Calculated results with some random noise added

According to approximate HSE06, the Al–P complex ($\mathrm{Al_{Si}}$–$\mathrm{P_{Si}}$) in diamond cubic silicon has a binding energy (positive if they attract) (Al_Si(-1) + P_Si(+1) → Al_Si–P_Si(0)) of 1.14 eV.

At the approximate HSE06 level, the Fe–Zn complex ($\mathrm{Fe_{Ga}}$–$\mathrm{Zn_{Ga}}$) in beta-gallium oxide shows a binding energy (positive if they attract) (Fe_Ga(0) + Zn_Ga(0) → Fe_Ga–Zn_Ga(0)) of 0.5 eV.

According to approximate HSE06, C on N's site next to Zn on Al's site in wurtzite AlN (space group P63mc) has a binding energy (positive if they attract) (between neutral defects) of 1.09 eV.

According to approximate HSE06, the H–H complex ($\mathrm{H_{i}}$–$\mathrm{H_{i}}$) in zinc-blende ZnSe has a binding energy (positive if they attract) (Fermi level at the valence band's top) of -0.31 eV.

At the approximate HSE06 level, the As–As complex ($\mathrm{As_{Si}}$–$\mathrm{As_{Si}}$) in 4H-silicon carbide shows a binding energy (positive if they attract) (Fermi level at mid-gap) of -0.62 eV.

According to approximate HSE06, the La–vacancy complex ($\mathrm{La_{Hf}}$–$\mathrm{v_{O}}$) in HZO (HfZrO$_4$) (space group Pc, #7) (atomically ordered alloy) has a binding energy (positive if they attract) (between neutral defects) of 4.17 eV.

At the approximate HSE06 level, the Zr–Zr complex ($\mathrm{Zr_{Si}}$–$\mathrm{Zr_{Si}}$) in alpha-quartz silica (space group P3$_2$21, #154) shows a binding energy (positive if they attract) (Zr_Si(0) + Zr_Si(0) → Zr_Si–Zr_Si(0)) of 0.01 eV.

According to approximate HSE06, the In–Sc complex ($\mathrm{In_{Ga}}$–$\mathrm{Sc_{Ga}}$) in wurtzite gallium nitride (space group P6$_3$mc, #186) has a binding energy (positive if they attract) (between neutral defects) of -0.41 eV.

According to approximate HSE06, the Al–Sc complex ($\mathrm{Al_{Hf}}$–$\mathrm{Sc_{Hf}}$) in ferroelectric orthorhombic hafnium oxide has a binding energy (positive if they attract) (Al_Hf(-1) + Sc_Hf(-1) → Al_Hf–Sc_Hf(-2)) of -0.13 eV.

At the approximate HSE06 level, the Mg–vacancy complex ($\mathrm{Mg_{B}}$–$\mathrm{v_{N}}$) in hexagonal boron nitride shows a binding energy (positive if they attract) (between neutral defects) of 6.45 eV.

At the approximate HSE06 level, the Mg–Mg complex ($\mathrm{Mg_{Al}}$–$\mathrm{Mg_{Al}}$) in α-alumina (space group R$\bar{3}$c, #167) shows a binding energy (positive if they attract) (Mg_Al(-1) + Mg_Al(0) → Mg_Al–Mg_Al(-1)) of 0.24 eV.

According to approximate HSE06, the C–C complex ($\mathrm{C_{Si}}$–$\mathrm{C_{Si}}$) in beta-silicon nitride has a binding energy (positive if they attract) (C_Si(0) + C_Si(+1) → C_Si–C_Si(+1)) of 0.99 eV.

According to approximate HSE06, the Bi–F complex ($\mathrm{Bi_{Ge}}$–$\mathrm{F_{i}}$) in diamond-cubic germanium has a binding energy (positive if they attract) (between neutral defects) of 0.76 eV.

According to approximate HSE06, Al on La's site next to Sr on La's site in hexagonal La2O3 (space group P-3m1) (remark: the host may rearrange around Al_La–Sr_La(+1)) has a binding energy (positive if they attract) (Al_La(+1) + Sr_La(0) → Al_La–Sr_La(+1)) of 0.58 eV.

At the approximate HSE06 level, the N–P complex ($\mathrm{N_{C}}$–$\mathrm{P_{C}}$) in cubic diamond (carbon) shows a binding energy (positive if they attract) (Fermi level at the conduction band's bottom) of 1.37 eV.